Crystal, Space group, Method, "E_onset (direct absorption, α = 10/μm) [eV]"
Ca₃RuO₅, P2₁/c, ML-r2SCAN shifted to the HSE06 gap, 2.15
C26H16S8O4, P-1, ML-r2SCAN+rVV10 shifted to the HSE06 gap, 2.46
Cu₂Ni(NH₃)₂(CN)₆, P3̄m1, ML-r2SCAN+rVV10 shifted to the HSE06 gap, 4.71
CaHf2Mg3O8, Cc, ML-r2SCAN shifted to the HSE06 gap, 6.59
Cu₃FeF₉, Cc, ML-r2SCAN shifted to the HSE06 gap, 4.25
MgMnV(HfO₄)₂F₂, P1̄, ML-r2SCAN+U shifted to the HSE06 gap, 4.02
Ba₅H₉N₂O₄P, P2₁, ML-r2SCAN+rVV10 shifted to the HSE06 gap, 4.22
Mg₆Al₂Ru₃Pb₂O₁₇, P2₁, ML-r2SCAN shifted to the HSE06 gap, 2.28
SrMgNbO₄F, C2/c, ML-r2SCAN shifted to the HSE06 gap, 6.51
AgInSi2O6, C2/c, ML-r2SCAN shifted to the HSE06 gap, 6.43
MgCdIn₄S₈, P4̄, ML-r2SCAN shifted to the HSE06 gap, 3.64
Sr₅SnBi₂, Pnma, ML-r2SCAN shifted to the HSE06 gap with spin–orbit coupling, 1.18
Na₂ZnTe₂, Ibam, ML-r2SCAN+rVV10 shifted to the HSE06 gap, 3.25
BaAu₂F₈, P4/mcc, ML-r2SCAN shifted to the HSE06 gap, 6.31
Al₃Si₂GeAs₃O₁₈, C2/m, ML-r2SCAN+rVV10 shifted to the HSE06 gap, 6.43
Sr₂FeCuSbO₇, Fm3̄m, ML-r2SCAN+U shifted to the HSE06 gap, 3.26
LiSe2Br, P21/c, ML-r2SCAN+rVV10 shifted to the HSE06 gap, 2.41
BiInAl₂Se₆, C2/c, ML-r2SCAN+rVV10 shifted to the HSE06 gap, 2.49
Rb₆CuSi₂O₈, P1̄, ML-r2SCAN shifted to the HSE06 gap, 5.22
LiPbLaO₃, Pnma, ML-r2SCAN shifted to the HSE06 gap, 4.12
NH4Al(SO4)2, P-1, ML-r2SCAN shifted to the HSE06 gap, 9.57
AgZnBeAlTe₄, Pc, ML-r2SCAN+rVV10 shifted to the HSE06 gap, 3.30
Rb₂AuSb, Cmcm, ML-r2SCAN+rVV10 shifted to the HSE06 gap, 2.30
InBi₃MoSe₉, Pc, ML-r2SCAN+rVV10 shifted to the HSE06 gap, 1.45
La₂ZnTaO₆, R3̄, ML-r2SCAN shifted to the HSE06 gap, 2.04
Sr3P6O6N8, P-3, ML-r2SCAN shifted to the HSE06 gap, 7.23
Ba₂InTe₄, P1̄, ML-r2SCAN+rVV10 shifted to the HSE06 gap, 2.10
Cs₃Ga₂P₃, P2₁/m, ML-r2SCAN+rVV10 shifted to the HSE06 gap, 2.67
Y₁₂AuTa₃O₂₈, P2, ML-r2SCAN shifted to the HSE06 gap, 3.83
SrZn21Cd3Se25, P-1, ML-r2SCAN shifted to the HSE06 gap, 3.56
Ag4IFH2, I-4, ML-r2SCAN+rVV10 shifted to the HSE06 gap, 3.10
LiIO₂, P4₂/ncm, ML-r2SCAN+rVV10 shifted to the HSE06 gap, 4.68